Calculated results with some random noise added

At the approximate HSE06 level, B on Mg's site next to F on O's site in MgO [Fm-3m] (remark: B_Mg–F_O can rearrange into a lower defect; some electrons of B_Mg(-2) may be the host's own) shows a pairing energy (energy released on pairing) for Fermi level at the conduction band minimum of 1.7 eV.
According to approximate HSE06, a defect pair of a magnesium-on-silicon substitution and a nitrogen-on-oxygen substitution in α-quartz SiO$_2$ [P3$_2$21, trigonal] (remark: Mg_Si–N_O can rearrange into a lower defect; the host may rearrange around Mg_Si(0)) has a pairing energy (energy released on pairing) for neutral pair from neutral constituents of 3.05 eV.
According to approximate HSE06, a defect pair of a substitutional phosphorus impurity and a silicon self-interstitial in c-Si (remark: P_Si–Si_i(0) has rearranged away from the named sites; P_Si–Si_i(-1) has rearranged away from the named sites) has an acceptor ionization energy (0/-) of 1.06 eV.
According to approximate HSE06, a defect pair of a carbon-on-silicon antisite and a nitrogen-on-carbon substitution in 4H-SiC has a pairing energy (energy released on pairing) for C$_\text{Si}^{0}$ + N$_\text{C}^{+}$ + 2 e⁻ → (C$_\text{Si}$–N$_\text{C}$)$^{-}$ of 1.35 eV.
According to approximate HSE06, F on O's site next to N on O's site in monoclinic HfO2 [P21/c] has an acceptor ionization energy (0/-) of 5.8 eV.
According to approximate r2SCAN, diffusion of the Sn$_\text{In}$-V$_\text{In}$ complex in bixbyite In$_2$O$_3$ (charge state -2) has a migration barrier for 3D percolation of 2.47 eV.
According to approximate HSE06, a defect pair of a magnesium-on-boron substitution and a silicon-on-boron substitution in BN [F$\bar{4}$3m, cubic] has a pairing energy (energy released on pairing) for neutral pair from neutral constituents of 6.06 eV.
According to approximate HSE06, a defect pair of an aluminum-on-zirconium substitution and an aluminum-on-zirconium substitution in monoclinic ZrO$_2$ [P2$_1$/c, monoclinic] has an ε(0/2-) − E$_v$ of 1.96 eV.
At the approximate HSE06 level, a defect pair of a boron-on-silicon substitution and an interstitial hydrogen atom in beta-Si$_3$N$_4$ shows a pairing energy (energy released on pairing) for Fermi level at the valence band maximum of 0.14 eV.
According to approximate r2SCAN, F$_\text{i}$ diffusion in tetragonal SrTiO$_3$ (charge state +1) (remark: r2SCAN's barrier changed by +0.56 eV from the smaller supercell to the larger, so it may not be converged in the cell's size; At the highest saddle the closed shell isn't the lowest electronic state) has a migration barrier for 3D percolation of 2.09 eV.
At the approximate HSE06 level, a defect pair of a scandium-on-aluminum substitution and an aluminum vacancy in 2H-AlN (remark: Sc_Al–v_Al can rearrange into a lower defect) shows an ε(-/2-) − E$_v$ of 2.52 eV.
According to approximate HSE06, a defect pair of a zirconium-on-scandium substitution and a zirconium-on-scandium substitution in cubic Sc$_2$O$_3$ has a pairing energy (energy released on pairing) for neutral pair from neutral constituents of 0.45 eV.